Estimates, from a fitted model

For each compound: ML-estimated highest optical phonon frequency [cm⁻¹]; ML-estimated melting point [K]; ML-estimated hardness [GPa]
Pd0.9Na0.1CoO2 = 720, 1700, 10.1
YH6C3O9 = 3200, 630, 2.11
Mg2Os2O7 (space group Fd-3m) = 740, 1700, 11.6
Ca11N10Si2 = 910, 1800, 7.4
Sr2Pd3WO11 = 750, 1500, 6.3
IrSbTe = 220, 1800, 9.9
Cd2Ge (space group Fm-3m, no. 225) = 140, 720, 2.13
P2Rb = 580, 890, 1.77